A fitted model's guesses for materials that may not exist (not simulated directly):

- Ag8Cd (No. 139): ML-DFT (r2SCAN) predicted E_gap 0.00 eV
- Na5Ge3 (No. 193): ML-DFT (r2SCAN) B0 23.6 GPa
- Ni3Sc/HfO2, with 7 interfacial O atoms per nm²: ML-DFT (r2SCAN) (remark: a learned potential made the glass) unrelaxed work of separation 3.85 J/m²
- CoTi/ZrO2, with 7 interfacial O atoms per nm²: ML-DFT (r2SCAN) (remark: a learned potential made the glass) unrelaxed work of separation 3.66 J/m²
- Al3Sc(111) on LiCl(001) (rock salt structure): ML-r2SCAN+rVV10 (remark: this method failed a lab check) reversible work per unit area to separate the interface into two free surfaces 0.29 J/m²
- YScO3/Ba0.5Pb0.5TiO3 on NdScO3(001): an ML model of a dielectric-dependent hybrid with spin–orbit coupling (remark: this method failed a lab check) CBM of the second layer relative to the first layer -3.09 eV
- V in Ir at 550 K: ML-DFT (r2SCAN) ΔG_seg at grain boundaries -0.15 eV
- TiMoB2 (No. 38): ML-r2SCAN+rVV10 B0 283 GPa
- C4H8N2O3 (No. 4), temp. 300 K: ML-r2SCAN+U κL (isotopically pure) 1.84 W/(m K)
- bilayer Td-MoO2: ML-r2SCAN+rVV10 (remark: this method failed a lab check) energy per unit area required to separate the layers 0.452 J/m²
- Pd(111) on TiO2(001) (brookite structure): ML-r2SCAN+rVV10 with HSE06 band edges electron barrier height 1.07 eV
- YHf2N3 (No. 194), (10-13) slab: ML-DFT (r2SCAN) specific surface energy 1.93 J/m²